Estimated by a model fitted to DFT

[ML-estimated HSE06] bixbyite Y2O3, B_Y-Ti_Y complex (remark: shallow levels aren't counted): transition level above valence band (-2/-3) = 5.53 eV
[ML-HSE06] β-Ga2O3, complex of a single Sc atom replacing Ga and a single C interstitial at nearest-neighbour separation (remark: shallow levels aren't counted): +1/0 level, VBM-referenced = 3.21 eV
[ML-HSE06] monoclinic HfO2, C_O-Fe_i pair (remark: shallow levels aren't counted): ε(+1/0) above the valence band maximum = 2.73 eV
[ML-predicted HSE06] Hf0.5Zr0.5O2 in hafnia's polar orthorhombic form, with Hf and Zr in alternate (001) planes, Li_Hf-Lu_Hf pair (remark: shallow levels aren't counted): thermodynamic 0/-1 level above the valence band = 1.09 eV